According to ML-r2SCAN + SOC, triclinic C12H21ClO3 in No. 2 has a coefficient α of the linear-in-k spin splitting in the conduction band of 0.000 eV Å.